Surrogate-model predictions

| formula | space group | case | theory | result |
|---|---|---|---|---|
| zinc-blende BAs | - | P_B-Cr_i pair | surrogate HSE06 | complex binding energy for total charge +2 0.21 eV |
| monoclinic HfO2 | - | single Zr atom replacing Hf and Nb substituting for Hf side by side | ML-HSE06 | binding energy (attraction positive) for Nb_Hf(0) + Zr_Hf(0) → Nb_Hf–Zr_Hf(0) 0 eV |
| monoclinic ZrO2 | - | Li on Zr's site next to interstitial C | ML-estimated HSE06 | binding energy (positive if they attract) (Li_Zr(-3) + C_i(+4) → Li_Zr–C_i(+1)) 4.57 eV |
| crystalline InGaZnO4, with Ga and Zn ordered in rows | - | Sn-on-Zn substitution immediately neighbouring the Hf-on-In substitution | estimated HSE06 | binding energy of the pair in charge state +1 -0.18 eV |
| germanium | - | O_i-O_i pair | ML-predicted HSE06 | energy released by the reaction O_i(0) + O_i(0) → O_i–O_i(0) 0.6 eV |
| θ-Al2O3 | C2/m | Cl at a site normally held by O and the F_O substitutional defect on neighbouring sites | surrogate HSE06 | binding energy (Fermi level at the valence band's top) -0.28 eV |
| HfZrO4 | Pc | interstitial Li atom as a nearest neighbour of the O interstitial, an ordered alloy | surrogate HSE06 | binding energy of the pair in charge state -1 0.71 eV |
| diamond cubic Si | Fd-3m, cubic | pair made of sodium at an interstitial site and vanadium at an interstitial site | ML-predicted HSE06 | pairing energy (neutral defects, positive = bound) 0.57 eV |
| zinc-blende GaAs | F-43m | nearest-neighbor pair of a lithium interstitial and an oxygen atom occupying an arsenic site | ML-estimated HSE06 | binding energy (positive if they attract) (O_As(-1) + Li_i(+1) → O_As–Li_i(0)) 0.89 eV |
| alpha-quartz GeO2 | - | Ni_i defect immediately neighbouring C substituting for O | ML-HSE06 | binding energy, neutral complex from neutral partners 1.55 eV |
| 2H-AlN | - | nearest-neighbor pair of an extra, interstitial nickel atom and an extra, interstitial hydrogen atom | ML-estimated HSE06 | energy gain upon H_i(+1) + Ni_i(+2) → H_i–Ni_i(+3) -1.14 eV |
| zinc-blende ZnS | - | substitutional Al on the Zn site paired with a single Ga atom replacing S at nearest-neighbour distance | ML-HSE06 | charge-neutral pair binding energy 2.59 eV |